Compound, Space group, Theory, Result
cubic GaCoTaNa, "F4̄3m, cubic", ML-r2SCAN meta-GGA, effective mass of a hole (m*h) 0.98 mₑ
monoclinic Na₂HPtSO₅F₃, "P2₁/c, monoclinic", ML-r2SCAN meta-GGA, effective mass of a hole (m*h) 7.8 mₑ
monoclinic Ba₂GeTe₃, "C2/c, monoclinic", ML-r2SCAN+rVV10, effective mass of a hole (m*h) 1.84 mₑ
rhombohedral Sr₂NF (strontium nitride fluoride), "R3̄m, rhombohedral", ML-r2SCAN+rVV10, effective mass of a hole (m*h) 8.8 mₑ
rhombohedral Sr₅Zn₂SiHgSe₆, "R3m, rhombohedral", "ML-HSE06 with spin-orbit coupling where it matters, averaged at 300 K, over all directions", direction-averaged hole mass from HSE06 0.52 mₑ
monoclinic Be₅Sr₂Fr₄H₁₈, "C2/c, monoclinic", ML-r2SCAN meta-GGA, effective mass of a hole (m*h) 3.3 mₑ
tetragonal CoNa₆O₄, "P4₂/nmc, tetragonal", ML-r2SCAN+U, effective mass of a hole (m*h) 21.4 mₑ
orthorhombic K₂SiO₃ (potassium metasilicate), "Cmce, orthorhombic", ML-r2SCAN meta-GGA, effective mass of a hole (m*h) 7.5 mₑ